Estimates for ideal, clean interfaces

With ML-r²SCAN+rVV10, we obtain for rhombohedral Bi2GeTe4(0001) covered by MoSi2-type OsAl2(001) a work of separation of 0.89 J/m².

Calculations on tetragonal MnGa(001) covered by orthorhombic CuTe(001) with ML-r²SCAN+rVV10 yield a work of separation of 1.62 J/m².

With ML-r²SCAN+rVV10, we obtain for Pm-3m PrHg(111) on P63/mmc Ta2AlC(0001) a work of separation of 3.03 J/m².

With ML-r²SCAN+rVV10, we obtain for hexagonal Pt2Ge(10-11) covered by cubic V3Si(100) a work of separation of 4.49 J/m².